Calculated results with some random noise added

SiC (F-43m), Cr interstitial in the +1 charge state, 3C, unpaired electrons: 5 by approximate r2SCAN → migration barrier (in all three dimensions) 3.08 eV